Rough figures, taken from calculations and perturbed at random

approximate HSE06 gives a complex of a Sr_Hf substitution and an oxygen vacancy in monoclinic HfO2 (remark: the host may rearrange around Sr_Hf–v_O(+2); a lower state of Sr_Hf–v_O(+2) may be missing) a ε(+2/0) above the valence band maximum of 0.81 eV.